| formula | theory | remark | band offset CBM(second layer) − CBM(first layer) [eV] |
|---|---|---|---|
| Al0.375Ga0.625As0.5625Sb0.4375–In0.5Al0.5As0.5P0.5 heterointerface, strained to InP (001) | ML-HSE06 + SOC | this method failed a lab check | -0.1 |